Approximate values from a learned model (not simulated directly).

amorphous Zr67Ca18Ni15 alloy by ML-DFT-r2SCAN (remark: a learned potential made the glass; the modulus is about 15% above a fully relaxed glass's) -> modulus of elasticity in tension 48.3 GPa